Approximate values: calculated results with some random noise added.

For a system consisting of a Σ = 7 (0001) twist boundary in ruthenium with O occupying interstice 1 and S replacing the Ru atom at the roomy site, the approximate r²SCAN (VASP, on a learned potential's structure, cutoff ev: 450, mesh ang: 32, semicore: True) segregation energy per defect is about -1.54 eV.
The segregation energy per defect that approximate r²SCAN (Ansatz, relaxing) assigns to a Σ9(221) grain boundary in Cu with C in hole 1 and C in hole 3 and O for its roomy atom, in a 2-fold cell is about -0.96 eV.
The approximate r²SCAN (VASP, on a learned potential's structure, cutoff ev: 450, mesh ang: 32, semicore: True) functional places the segregation energy per defect for the Ru (11-21) GB + O interstitial (site #1) at about -1.0 eV.
If approximate LDA (Quantum ESPRESSO, on a learned potential's structure, mesh ang: 48) is used for a Σ3(112) grain boundary in Cu with C at interstitial site 1, the resulting segregation energy per defect is about -0.2 eV.
Next is a Σ5(310) grain boundary in Mo with S in hole 1 and S in hole 3, where approximate r2SCAN puts the segregation energy per defect at about -3.0 eV.
The entry for a Σ9(221) Rh grain boundary with B segregated to interstitial site 1, O to site 2 and S to site 3 records the approximate r2SCAN segregation energy per defect as -0.7 eV.
Applied to the Mo Σ5(310) GB with interstitial O (site 1), interstitial C (site 3) and substitutional C (compressed site), approximate r2SCAN gives the segregation energy per defect as about -1.88 eV.
The segregation energy per defect for a (11-22) GB in Ru interstitially doped with C at positions 2 and 3, according to approximate r²SCAN (Ansatz, on a learned potential's structure, coarse mesh), is about -0.76 eV.
At the approximate LDA (Quantum ESPRESSO, on a learned potential's structure, mesh ang: 48) level, the segregation energy per defect for the Cu Σ11(113) grain boundary with O at interstitial site 1 is -0.84 eV.
